Surrogate-model predictions

Fm-3m Li2Te(110) on Pnma Sb2S3(100) by ML-predicted r2SCAN+rVV10 → work of separation 0.3 J/m²
Fm-3m Cu(111) on F-43m AlSb(110) by ML-predicted r2SCAN+rVV10 (remark: this method failed a lab check: work of separation) → work of separation 1.7 J/m²
Au(001) on a zircon-type YVO4(100) substrate by ML-predicted r2SCAN+rVV10 (remark: this method failed a lab check: a work of adhesion's change between two substrates) → work of separation 0.6 J/m²
RuAl(110) on MgB-ended MgB2(10−14) (aluminium diboride structure) by ML-predicted r2SCAN+rVV10 (remark: this method has passed no lab check, and failed one on pairs that react) → work of separation 3.1 J/m²